These calculated values have been blurred a little, so none is exact.

For reference, the approximate r2SCAN migration energy in the (0 0 1) plane for Hf hopping between interstitial positions in rhombohedral YOF (+2 charge state, unpaired electrons: 2) (remark: If the spin changes on the way, to 0 unpaired electrons, the barrier in r2SCAN could be as low as 3.91 eV) is about 3.40 eV.
For a system consisting of Br (interstitial) at the boundary between the GaP layer and the underlying Si(001) (2D concentration of 1.69×10¹⁴ atoms per cm²), the approximate HSE06 E_rel of an interstitial in the GaP interior vs. the main interface site is about 0.44 eV.
The predicted binding energy for Si_Y²⁺ + Zr_Y¹⁺ -> (Si_Y-Zr_Y)³⁺ (> 0 is attractive) for a defect pair of Si replacing Y and Zr replacing Y in cubic Y₂O₃, using approximate r2SCAN, is -0.90 eV.
As for As in place of Ge or Si at the interface of Si on Si0.75Ge0.25(001) (1.66×10¹⁴ per cm²) (remark: the alloy is an ordered stand-in), the segregation energy from bulk Si₀.₇₅Ge₀.₂₅ with approximate r2SCAN comes out at about 0.0 eV.
Evaluating the trap level E_t − E_v (0/2-) for Ge on Al's site next to interstitial N in wurtzite AlN (P63mc) with approximate HSE06 gives 4.43 eV.
Going by approximate LDA (VASP, on a learned potential's structure), the segregation energy per defect for a Σ5(310) boundary in W with B segregated interstitially at both position 1 and position 2 should be about -3.5 eV.
Evaluating the 3D migration barrier for W migration by the interstitial mechanism in TiO2 (I41/amd, anatase, charge +4) with approximate HSE06 gives 2.35 eV.
